Y₆C₂O₃Si in C2/m; ML-r2SCAN; minimum principal-axis bare plasma energy ħω_p,min 1.45 eV
TiPdAuIn in F4̄3m; ML-r2SCAN; minimum principal-axis bare plasma energy ħω_p,min 4.07 eV
ZrAg₂ in P6/mmm; ML-r2SCAN; minimum principal-axis bare plasma energy ħω_p,min 4.47 eV
Be7Bi5 in C2/m; ML-r2SCAN+rVV10; minimum principal-axis bare plasma energy ħω_p,min 1.49 eV
Ca8InAg2 in C2/m; ML-r2SCAN; minimum principal-axis bare plasma energy ħω_p,min 2.17 eV
NiPd₃Ga₄ in R3; ML-r2SCAN; minimum principal-axis bare plasma energy ħω_p,min 4.12 eV
Eu3Cu8Zn3 in Immm; ML-r2SCAN; minimum principal-axis bare plasma energy ħω_p,min 3.14 eV
Y₄Ni₂Zn₅ in P2/m; ML-r2SCAN; minimum principal-axis bare plasma energy ħω_p,min 3.30 eV
Cu₅PtGe in Cmmm; ML-r2SCAN; minimum principal-axis bare plasma energy ħω_p,min 5.13 eV
La₃Mg₂Pt₃In in Amm2; ML-r2SCAN; minimum principal-axis bare plasma energy ħω_p,min 2.50 eV
CuAu₂Zn₆ in Immm; ML-r2SCAN; minimum principal-axis bare plasma energy ħω_p,min 7.43 eV
LaZrCS in P3̄m1; ML-r2SCAN; minimum principal-axis bare plasma energy ħω_p,min 1.13 eV
CoSi₄Sn₃Rh₇ in P2₁/c; ML-r2SCAN; minimum principal-axis bare plasma energy ħω_p,min 2.04 eV
LaMgZnIn in Cmc2₁; ML-r2SCAN; minimum principal-axis bare plasma energy ħω_p,min 2.16 eV
La₅Y₂Zn₅As₄Rh₃ in R3̄m; ML-r2SCAN; minimum principal-axis bare plasma energy ħω_p,min 1.53 eV
Sr₂GaSbIr in I4̄m2; ML-r2SCAN+rVV10; minimum principal-axis bare plasma energy ħω_p,min 1.53 eV